Surrogate-model predictions for possibly hypothetical materials

We ran ML-DFT (r2SCAN) on Sn3Pt4Tb6 (I4/mcm, #140) and found that its interband ε2 (1.25 eV) is 26.6.
We ran ML-DFT (r2SCAN) on CuSrSi (P-6m2, #187) and found that its interband ε2 (1.25 eV) is 18.0.
We ran ML-DFT (r2SCAN) on Ba3In9SbP2 (P-3m1) and found that its interband ε2 (1.25 eV) is 28.1.
When Ge3Bi12As2CSe6 (Pm, #6) is calculated with ML-DFT (r2SCAN), the interband ε2 (1.25 eV) is 26.1.
We ran ML-DFT (r2SCAN) on Hf4MoIn3 (I4/mmm) and found that its interband ε2 (1.25 eV) is 27.0.
We ran ML-DFT (r2SCAN) on AlV9 (Cmmm, #65) and found that its interband ε2 (1.25 eV) is 35.8.
We ran ML-DFT (r2SCAN) on Nb2AlCu4BIr (P312, #149) and found that its interband ε2 (1.25 eV) is 32.0.
When Rh10Cu3Co2Zn5Sr20 (R-3m, #166) is calculated with ML-r2SCAN+rVV10, the interband ε2 (1.25 eV) is 21.0.
When Ag4Sr (I4/mmm, #139) is calculated with ML-DFT (r2SCAN), the interband ε2 (1.25 eV) is 21.5.
When AuGe2Se2 (C2/c, #15) is calculated with ML-r2SCAN+rVV10, the interband ε2 (1.25 eV) is 10.4.
When Ga2SrBa2Si4 (P-6, #174) is calculated with ML-DFT (r2SCAN), the interband ε2 (1.25 eV) is 11.2.
When Pd4Ir2Sn12Ga4La13 (I-4m2, #119) is calculated with ML-DFT (r2SCAN), the interband ε2 (1.25 eV) is 23.0.